Surrogate-model predictions

compound & space group & system & theory & remark & result \\
\hline
zinc(II) oxide & - & fluorine–oxygen complex (F$_{O}$–O$_{Zn}$) & ML-estimated HSE & - & binding energy E$_b$ (neutral defects, energy cost of separating the pair) 2.14 eV \\
monoclinic ZrO2 & P21/c & Al on Zr's site next to Si on Zr's site & ML-estimated HSE & - & binding energy E$_b$ ((Al$_{Zr}$–Si$_{Zr}$)$^{+2}$ from Al$_{Zr}^{+1}$ + Si$_{Zr}^{+1}$, energy cost of separating the pair) 0.7 eV \\
2H-MoS2 & P63/mmc & Cl on S's site next to Sn on Mo's site & surrogate HSE & - & binding energy E$_b$ ((Cl$_{S}$–Sn$_{Mo}$)$^{-1}$ from Cl$_{S}^{+1}$ + Sn$_{Mo}^{-2}$, energy cost of separating the pair) 1.36 eV \\
diamond cubic Si & Fd-3m & Ti on Si's site next to interstitial F & surrogate HSE & - & binding energy E$_b$ (neutral defects, energy cost of separating the pair) 0.64 eV \\
β-gallia & - & copper–nitrogen complex (Cu$_{Ga}$–N$_{O}$) & ML-HSE & shallow levels aren't counted & (+4/+5) charge transition level above the VBM 0.4 eV \\
germanium & - & V$_{Ge}$-mediated Ru$_{Ge}$ diffusion, +1 charge state & ML-estimated r²SCAN & - & migration barrier 1.38 eV \\
Pt & Fm-3m & P migration by the vacancy mechanism, fcc, on Pt's site, paired with a vacancy of Pt & ML-predicted r²SCAN & - & migration barrier 0.66 eV \\
bixbyite indium sesquioxide & Ia$\bar{3}$ & iodine–rhenium complex (I$_{O}$–Re$_{In}$) & ML-HSE & shallow levels aren't counted & (+1/+2) charge transition level above the VBM 2.42 eV \\
gallium antimonide & - & gallium–magnesium complex (Ga$_{Sb}$–Mg$_{Ga}$) & ML-predicted HSE & - & binding energy E$_b$ ((Ga$_{Sb}$–Mg$_{Ga}$)$^{-1}$ from Ga$_{Sb}^{0}$ + Mg$_{Ga}^{-1}$, energy cost of separating the pair) 0.39 eV \\
zinc-blende ZnS & F$\bar{4}$3m & phosphorus–selenium complex (P$_{Zn}$–Se$_{S}$) & ML-HSE & - & binding energy E$_b$ ((P$_{Zn}$–Se$_{S}$)$^{-1}$ from P$_{Zn}^{-1}$ + Se$_{S}^{0}$, energy cost of separating the pair) 0.48 eV \\
monoclinic HfO2 & P21/c & W on Hf's site next to interstitial Li & estimated HSE & - & binding energy E$_b$ ((W$_{Hf}$–Li$_{i}$)$^{-3}$ from W$_{Hf}^{-3}$ + Li$_{i}^{0}$, energy cost of separating the pair) 1.21 eV \\
TiO2 & P42/mnm & Ag migration by the interstitial mechanism, rutile, charge +3 & estimated r²SCAN & - & migration barrier 0.71 eV \\
gallium(III) arsenide & - & magnesium–rhenium complex (Mg$_{Ga}$–Re$_{Ga}$) & ML-estimated HSE & - & binding energy E$_b$ ((Mg$_{Ga}$–Re$_{Ga}$)$^{+1}$ from Mg$_{Ga}^{-1}$ + Re$_{Ga}^{+2}$, energy cost of separating the pair) 0.55 eV \\
rhombohedral lithium tantalate & - & interstitial manganese (Mn$_{i}$) diffusion, neutral & ML-r²SCAN & - & migration barrier 0.84 eV \\
IGZO & P2/m & silicon–vacancy complex (Si$_{O}$–V$_{O}$), an ordered alloy & ML-predicted HSE & shallow levels aren't counted & (+4/+6) charge transition level above the VBM 1.01 eV \\
aluminum & - & V$_{Al}$-mediated P$_{Al}$ diffusion & ML-predicted r²SCAN & - & migration barrier 0.95 eV \\
tetragonal strontium titanium oxide & I4/mcm & tin–vacancy complex (Sn$_{Ti}$–V$_{O}$) & ML-estimated HSE & - & binding energy E$_b$ ((Sn$_{Ti}$–V$_{O}$)$^{+2}$ from Sn$_{Ti}^{0}$ + V$_{O}^{+2}$, energy cost of separating the pair) -0.05 eV \\
rutile SnO2 & P42/mnm & Mg on Sn's site next to interstitial Li & surrogate HSE & - & binding energy E$_b$ (neutral defects, energy cost of separating the pair) 2.83 eV \\
gallium(III) nitride & - & fluorine–sodium complex (F$_{N}$–Na$_{i}$) & surrogate HSE & shallow levels aren't counted & (+1/+3) charge transition level above the VBM 1.96 eV \\
bixbyite yttrium(III) oxide & - & interstitial platinum (Pt$_{i}$) diffusion, +4 charge state & ML-predicted r²SCAN & - & migration barrier 1.84 eV \\
rhombohedral lanthanum aluminum oxide & R$\bar{3}$c & germanium–vacancy complex (Ge$_{La}$–V$_{O}$) & surrogate HSE & - & binding energy E$_b$ (neutral defects, energy cost of separating the pair) 1.6 eV \\
aluminum nitride & - & chlorine–phosphorus complex (Cl$_{N}$–P$_{N}$) & estimated HSE & - & binding energy E$_b$ ((Cl$_{N}$–P$_{N}$)$^{+2}$ from Cl$_{N}^{+2}$ + P$_{N}^{0}$, energy cost of separating the pair) 0.03 eV \\
C & Fd-3m & Si on C's site next to interstitial Mn & ML-HSE & - & binding energy E$_b$ ((Si$_{C}$–Mn$_{i}$)$^{0}$ from Si$_{C}^{0}$ + Mn$_{i}^{0}$, energy cost of separating the pair) 0.61 eV \\
2H-tungsten disulphide & P6$_3$/mmc & barium–tungsten complex (Ba$_{W}$–W$_{i}$) & ML-estimated HSE & - & binding energy E$_b$ ((Ba$_{W}$–W$_{i}$)$^{0}$ from Ba$_{W}^{-2}$ + W$_{i}^{+2}$, energy cost of separating the pair) 2.38 eV \\
indium(III) phosphide & - & strontium–tantalum complex (Sr$_{In}$–Ta$_{In}$) & surrogate HSE & - & binding energy E$_b$ ((Sr$_{In}$–Ta$_{In}$)$^{+1}$ from Sr$_{In}^{-1}$ + Ta$_{In}^{+2}$, energy cost of separating the pair) 0.71 eV \\
cuprite dicopper oxide & - & interstitial phosphorus (P$_{i}$) diffusion, +1 charge state & ML-predicted r²SCAN & - & migration barrier 0.74 eV \\
zircon-type hafnium orthosilicate & - & interstitial arsenic (As$_{i}$) diffusion, +5 charge state & ML-estimated HSE & - & migration barrier 1.49 eV \\
α-calcium fluoride & - & strontium–tantalum complex (Sr$_{Ca}$–Ta$_{Ca}$) & ML-predicted HSE & - & binding energy E$_b$ (neutral defects, energy cost of separating the pair) 0.22 eV \\
h-BN & P63/mmc & C on N's site next to Se on N's site & ML-HSE & - & binding energy E$_b$ ((C$_{N}$–Se$_{N}$)$^{+1}$ from C$_{N}^{0}$ + Se$_{N}^{+1}$, energy cost of separating the pair) 0.14 eV \\
alpha-aluminium oxide & - & molybdenum–phosphorus complex (Mo$_{Al}$–P$_{O}$) & estimated HSE & shallow levels aren't counted & (+4/+5) charge transition level above the VBM 0.93 eV \\
rock-salt tantalum monocarbide & - & V$_{C}$-mediated Ni$_{C}$ diffusion & ML-r²SCAN & - & migration barrier 3.86 eV \\
aluminum arsenide & - & interstitial bismuth (Bi$_{i}$) diffusion, -1 charge state & estimated r²SCAN & - & migration barrier 1.21 eV \\